Estimates, from a fitted model

ML-estimated compression modulus [GPa]:
Mo5P0.84B2.16 [I4/mcm]: 284
NaSrF2 [C2/m, No. 12]: 43.5
C0.95B0.05O: 5.9
ZrNiGe: 160
SiC1.017B0.0135Cu0.0015: 211
Nd0.5Y0.5: 37.0
Tb5Pd2Sb: 67
AsNF2: 12.1
BaTl2SnO4: 45.8
EuFeSe2O8 [P21/m, No. 11]: 63
NaAl: 32.5
HoAs5O14: 66
BaCrN2: 101
Li2Zn2GeO5: 94
CsAu2Cl4: 12.3
BaMgBr4 [Pbcn, No. 60]: 22.7
EuO2: 167
Sr2Sc0.25Y0.75TaO6 [Fm-3m, No. 225]: 152
CoMn2O4 [Fd-3m, No. 227]: 174
CuAs: 82
Cs4CdBr6: 12.2
Pb0.99Eu0.01Te: 41.0
Cd0.85Zn0.15Al2Se4: 44.5
Zr2GaS: 124
Li3VSO3: 42.8
Sn3As4Pd: 74
SbSr2O5: 109
Ti2Ge2IrPd3: 174
Ti0.9Al0.1: 103
K3Ni2BiO6: 70
Ti4Ru2O: 230
Al(OsB)2: 264